Approximate values from a learned model (not calculations):

compound	symmetry	functional	cohesive energy Ec [eV per atom]
Al1 Co1 In1 Sm1	Pmma, No. 51	ML-r²SCAN	4.1
Fe2 Ga4 Sb5	P2/m, No. 10	ML-r²SCAN	3.0
P5 Sb2 Sc3 Y3 Zr4	Pm, No. 6	ML-r²SCAN	5.5
V2PdSi	P4/mmm	ML-r²SCAN	5.0
Co4 Hf5 In10 Si26	C2, No. 5	ML-r²SCAN+rVV10	4.8
B6 Ca6 Hf1 O18 Zn1	R-3, No. 148	ML-r²SCAN	6.5
Cu6 Sn1 Zn1	R-3m, No. 166	ML-r²SCAN	3.5
Si1 Y2	P-62m, No. 189	ML-r²SCAN	4.9